ML-r²SCAN gives stannous bromide (SnBr$_{2}$) (P6$_{3}$/m) a bulk modulus K of 10.2 GPa. ML-r²SCAN gives RuFeTaTi (P4mm) a plasma energy ħω_p of 4.10 eV. ML-r²SCAN+rVV10 gives tetragonal TaO$_{2}$(100) deposited on hexagonal V$_{2}$AlC(0001), lattice match 2 (remark: this method failed a lab check) an interface separation energy of 3.29 J/m^2. ML-r²SCAN+rVV10 gives amorphous Hf60Li37Si3 oxide (remark: a learned potential made the glass) a Young's modulus E of 123 GPa. an ML model of a dielectric-dependent hybrid+SOC predicts that a SrSnO$_{3}$/Na$_{0.5}$Ag$_{0.5}$TaO$_{3}$ heterostructure, coherently strained to (001)-oriented CaZr$_{0.25}$Hf$_{0.75}$O$_{3}$ (remark: this method failed a lab check) has a VBO (first layer relative to the second layer) of -1.07 eV. ML-r²SCAN predicts that MoTi$_{6}$ZrC$_{8}$ (131) (Cmc2$_{1}$) has a workfunction of 3.94 eV. ML-HSE predicts that PtPd$_{3}$Ge$_{2}$ (Ibam) has an estimated VBM–CBM gap of 0.00 eV. ML-r²SCAN on a learned potential's paths predicts that interstitial Mg (Mg$_\text{i}$) diffusion in Mg$_{3}$SbSO$_{3}$ (I$\bar{4}$2m) (path: the easiest) has a diffusion barrier of 1.02 eV. ML-HSE gives Ta2NbAl3Pt3O18 (P-1) an estimated VBM–CBM gap of 2.73 eV. ML-r²SCAN predicts that Au$_{4}$Pd$_{3}$Bi$_{2}$Ca$_{3}$ (Cmmm) has an estimated VBM–CBM gap of 0.00 eV. ML-r²SCAN predicts that caesium niobate (CsNbO$_{3}$) (P2$_{1}$/c) (T/K = 300) has an isotope-pure lattice thermal conductivity (LTC) of 0.97 W/(m·K). ML-r²SCAN+rVV10 with HSE06 band edges gives the Fe(110)/1L antimonene contact (remark: this method failed a lab check) an n-type barrier height of 0.81 eV. ML-r²SCAN+rVV10 predicts that amorphous Mo92Ge8 oxide (remark: a learned potential made the glass) has a density (d) of 4.51 g/cm³. ML-r²SCAN gives CuNa$_{3}$F$_{6}$ (R$\bar{3}$) an effective mass (holes) of 34 m_e. ML-r²SCAN+rVV10 predicts that cubic MgS(100) deposited on tetragonal CdSiAs$_{2}$(110) (remark: this method failed a lab check) has an interface separation energy of 0.41 J/m^2. ML-HSE06 on a learned potential's paths gives vacancy-mediated Zn self-diffusion in Sc$_{2}$ZnO$_{4}$ (Imma) (ion charge: 2, path: the easiest) a diffusion barrier of 0.58 eV. ML-r²SCAN+rVV10 with HSE06 band edges predicts that monolayer arsenene on Bi(0001) (remark: this method failed a lab check) has an n-type barrier height of 0.52 eV. ML-r²SCAN predicts that NiMn$_{4}$Ge$_{4}$AsC$_{2}$ (P$\bar{4}$m2) has a bulk modulus K of 105 GPa. ML-r²SCAN gives weberite-type TaHo$_{3}$O$_{7}$ (011) (remark: 4f levels left out) an ionization potential of 6.39 eV. ML-r²SCAN predicts that GaAuCaO$_{4}$ (Pna2$_{1}$) has an estimated VBM–CBM gap of 2.10 eV. ML-r²SCAN gives Fe$_{4}$SbAl$_{5}$ (Pmmm) a shear modulus of 57 GPa. ML-r²SCAN+rVV10 with HSE06 band edges gives a film of fcc Co(111) on rhombohedral GaF$_{3}$(10$\bar{1}$4), lattice match 2 (remark: this method failed a lab check) an n-type barrier height of 2.24 eV. ML-r²SCAN predicts that amorphous Si-Se-Sn (36 at.% Se and 21 at.% Sn, balance Si) (remark: a learned potential made the glass) has a total dielectric constant (electronic + ionic) of 17.2. ML-r²SCAN gives In3Zr on amorphous HfO2 (remark: a learned potential made the glass) a work per unit area to separate the interface without relaxation of 0.89 J/m^2.